Estimated by a model fitted to DFT

bixbyite In2O3, Mo replacing an In atom next to an extra, interstitial Be atom by estimated HSE06 → binding energy (positive if they attract) (Fermi level at the conduction band's bottom) -0.29 eV
β-Ga2O3, cobalt atom at an interstitial site paired with an extra, interstitial gallium atom by surrogate HSE06 → Fermi-level-dependent binding energy at the host's own trapped hole's level -1.63 eV
fluorite CaF2, nearest-neighbor pair of interstitial O and a N_F substitution by ML-estimated HSE06 → association energy for N_F(-1) + O_i(-1) → N_F–O_i(-2) 0.73 eV
zinc-blende GaAs, Sb on the Ga site paired with a Ga vacancy by ML-predicted HSE06 → binding energy (positive if they attract) (Sb_Ga(+2) + v_Ga(-2) → Sb_Ga–v_Ga(0)) 1.3 eV
polar orthorhombic HfO2, nearest-neighbour configuration of Lu substituting for Hf and the W_Hf substitutional defect by ML-HSE06 → defect-pair binding energy for Lu_Hf(-1) + W_Hf(-4) → Lu_Hf–W_Hf(-5) -0.38 eV
4H-SiC (P63mc), Co on C's site next to vanadium (V, which isn't a vacancy) on C's site by ML-DFT-HSE06 → Eb ((Co_{C}-vanadium_{C})• from Co_{C}× + vanadium_{C}•, > 0 is attractive) 0.75 eV
silicon-I, interstitial O atom complexed with an interstitial vanadium atom by ML-predicted HSE06 → pairing energy for Oᵢ× + vanadiumᵢ•• -> (Oᵢ–vanadiumᵢ)•• (positive means attraction) 0.58 eV
quartz-type GeO2, single N atom replacing O as a nearest neighbour of one Lu atom in place of a host Ge atom by ML-predicted HSE06 → binding energy associated with Lu_Ge(0) + N_O(+2) → Lu_Ge–N_O(+2) 2.22 eV
wurtzite AlN (P63mc), C_N substitution next to lanthanum in place of one aluminum atom by surrogate HSE06 → binding energy (positive if they attract) (between neutral defects) 0.79 eV
monoclinic ZrO2, Sc on the Zr sublattice adjacent to a single Se atom replacing O by estimated HSE06 → stabilization energy of the pair in Sc_Zr(0) + Se_O(+4) → Sc_Zr–Se_O(+4) 1.13 eV
α-quartz SiO2 (P3221), B substituting for Si paired with a Lu atom occupying a Si site by ML-estimated HSE06 → binding energy evaluated at mid-gap -0.62 eV
β-Si3N4, 1NN complex of the B-on-Si substitution with As occupying one N site by ML-predicted HSE06 → binding energy (positive if they attract) (As_N(+1) + B_Si(0) → As_N–B_Si(+1)) 2.83 eV
crystalline InGaZnO4, with Ga and Zn ordered in rows, Al on Zn's site next to In on Zn's site by estimated HSE06 → pair binding energy for a Fermi level at mid-gap -0.36 eV
hafnon, HfSiO4, 1NN complex of the Re-on-Hf substitution with Ti substituting for Si by ML-estimated HSE06 → complex binding energy, Re_Hf(0) + Ti_Si(0) → Re_Hf–Ti_Si(0) 0.4 eV
A-type La2O3, Fe_i interstitial paired with a H_i interstitial by ML-predicted HSE06 → neutral complex dissociation energy 2.26 eV
wurtzite GaN, single P atom replacing N in the first coordination shell of one Nb atom in place of a host Ga atom by surrogate HSE06 → binding energy (positive if they attract) (Nb_Ga(+2) + P_N(0) → Nb_Ga–P_N(+2)) 0.14 eV
h-BN, C replacing a B atom next to Hf substituting for B by estimated HSE06 → binding energy of the neutral pair 1.26 eV